Q: What does ML-r2SCAN give for the NiIr$_{2}$Zn (111) surface (Cm)?
A: The E$_{surf}$ is 2.14 J m⁻².

Q: What does ML-r2SCAN give for Co$_{3}$Ni (Cmmm)?
A: The bulk modulus B is 217 GPa.

Task: estimate the ML-r2SCAN result for Mn$_{2}$RuAs (P2$_{1}$/m).
Answer: bulk modulus B 123 GPa

Q: What does ML-r2SCAN give for Ti$_{2}$VN$_{3}$ (P2/c)?
A: The modulus of rigidity is 190 GPa.